Predictions of a model fitted to DFT for materials that may not exist (not first-principles results):

ordered Ba0.5Sr0.5InF5 [I-4]
functional: ML-r2SCAN
n_max − n_min: 0.011

Y3ZrCr2As3O16 [P42/mnm]
functional: ML-r2SCAN
n_max − n_min: 0.051

Tb2NCl3 [Ibam]
functional: ML-HSE06
n_max − n_min: 0.075

ZnAlF5 [P21]
functional: ML-r2SCAN
n_max − n_min: 0.014

ordered Ba1.5Sr0.5HfThO6 [R3m]
functional: ML-HSE06
n_max − n_min: 0.009

MgTi7Te8Se24 [P-1]
functional: ML-HSE06
n_max − n_min: 1.095

CsAuBr4 [C2/c]
functional: ML-HSE06
n_max − n_min: 0.301

Ca2H2O [Ibam]
functional: ML-HSEsol, of the electrons alone, at long wavelengths
n_max − n_min: 0.041

Cs2NiSn [Cmcm]
functional: ML-r²SCAN and r²SCAN+rVV10
n_max − n_min: 0.747

SrCr(PO4)2 [C2/m]
functional: ML-HSE06
n_max − n_min: 0.302

SnWO4 [Pbcn]
functional: ML-r2SCAN
n_max − n_min: 0.173

SrCa2F6 [P-3m1]
functional: ML-HSE06
n_max − n_min: 0.011